Estimates for ideal, clean interfaces

{"compound": "Fm-3m ErAs(100) on F-43m GaN(100)", "method": "ML-r2SCAN+rVV10", "remark": "this method failed a lab check: work of separation", "interfacial work of separation [J/m2]": 2.35}